Estimates, from a fitted model

# ML-estimated high-frequency dielectric constant; ML-estimated shear modulus [GPa]; ML-estimated formation enthalpy [eV/atom]; ML-estimated E_g [eV]; ML-estimated Young's modulus [gigapascals]
CoSnO3 is 4.06 72 -1.69 2.3 190
SiNCl is 3.24 27.1 -1.35 6.2 65
CaKPS4 is 4.09 13.1 -1.33 3.8 33
Ge0.06Mg2Sn0.94 is 16.5 32.5 -0.26 0.35 73
Ba2ZrTe2Se2 is 8.3 21.8 -1.84 0.71 54
PbSm2O4 is 4.92 39.8 -2.97 3.3 100
Nb3Li3Si2O13 is 3.84 58 -2.88 4.3 150
Dy4TbI3O15 is 4.08 44.6 -2.42 3.8 120
Ta2Tb3N5S2 (I4/mmm) is 9.2 89 -1.75 1.4 220
Zn3Yb2P4 is 11.8 45.6 -0.89 1.0 120
MnBi0.12Sb1.88Se4 is 13.5 12.5 -0.43 0.54 31
Sn5Cd2Ti3Na4 is 16.3 24.5 -0.28 0.25 62
In0.4Y1.6O3 is 3.66 64 -3.51 4.8 170
InSe0.3S0.7 is 8.1 19.4 -0.67 1.7 49
In2TaTe2I7 is 6.1 7.6 -0.57 1.3 19
Gd2CoO4 is 4.59 64 -3.05 3.2 160